In place of calculations or measurements, all entries below give a machine-learned model's estimate of what the named method would yield. Some random noise has been added.

For Cu(111)/fluorite-type SrF2(110) with Cl at a dose of 1.3e15 cm^-2 between film and substrate (remark: not checked against measurements), we find the surrogate r2SCAN interfacial work of separation to be about 0.1 J/m².
Our surrogate r2SCAN estimate of the work of separation (relaxed separated slabs minus the joined interface, per unit area, with the impurity on its preferred side) for an overlayer of Sn(100) on α-MoB-type WB(110) with 3.6e14 atoms/cm² of H at the buried interface (remark: not checked against measurements) is 1.1 J/m2.
For a single Hf vacancy with Mn occupying one Hf site as its nearest neighbour in HfO2 (P21/c), the binding energy (drop in energy from two distant neutral defects to one neutral pair) expected from surrogate HSE06 is about 2.2 eV.
For reference, the surrogate r2SCAN segregation energy (energy change on moving the dopant from inside the semiconductor to its most stable interface site) for one Mn atom in an interstitial position placed at the ZrSi2 (C49)-on-Ge(110) interface (remark: an idealized interface) is -4.4 eV.
